1. Pt2Ag5Au4 (P2/m, No. 10): ML-DFT-r2SCAN root-mean-square Fermi velocity 8 ×10⁵ m/s
2. BaRhPdCu2 (I-4m2, No. 119): ML-DFT-r2SCAN root-mean-square Fermi velocity 4.2 ×10⁵ m/s
3. Cu8ZnAl2 (Immm, No. 71): ML-DFT-r2SCAN root-mean-square Fermi velocity 9 ×10⁵ m/s
4. Ca2Ru4Pt3 (C2/m): ML-DFT-r2SCAN root-mean-square Fermi velocity 3.4 ×10⁵ m/s
5. AcAg9Mg2 (R-3m, No. 166): ML-DFT-r2SCAN root-mean-square Fermi velocity 6.4 ×10⁵ m/s
6. Ta3Cr2Rh (Pmn21): ML-DFT-r2SCAN root-mean-square Fermi velocity 3.2 ×10⁵ m/s
7. Bi2ScSe4 (R-3m, No. 166): ML-r2SCAN+rVV10 root-mean-square Fermi velocity 3.1 ×10⁵ m/s
8. Ba2RhZnN (P21/m, No. 11): ML-DFT-r2SCAN root-mean-square Fermi velocity 3.2 ×10⁵ m/s
9. SrCaGaAl (I41/amd, No. 141): ML-DFT-r2SCAN root-mean-square Fermi velocity 4.0 ×10⁵ m/s
10. Y4Rh3Au (P4/mmm, No. 123): ML-DFT-r2SCAN root-mean-square Fermi velocity 6.2 ×10⁵ m/s
11. Ti2Pd9Zn (P4/mmm, No. 123): ML-DFT-r2SCAN root-mean-square Fermi velocity 3.5 ×10⁵ m/s
12. Tm6Ta3Al11Ru3 (Amm2, No. 38): ML-DFT-r2SCAN root-mean-square Fermi velocity 2.4 ×10⁵ m/s
13. V5Cu2Sb3As5O5 (P4/nmm, No. 129): ML-DFT-r2SCAN root-mean-square Fermi velocity 3.4 ×10⁵ m/s
14. ScMg5Ta2 (Immm): ML-DFT-r2SCAN root-mean-square Fermi velocity 4.6 ×10⁵ m/s
15. CaAu3As2 (C2/m, No. 12): ML-DFT-r2SCAN root-mean-square Fermi velocity 5.5 ×10⁵ m/s
16. Ni5Pt (Amm2, No. 38): ML-DFT-r2SCAN root-mean-square Fermi velocity 3.3 ×10⁵ m/s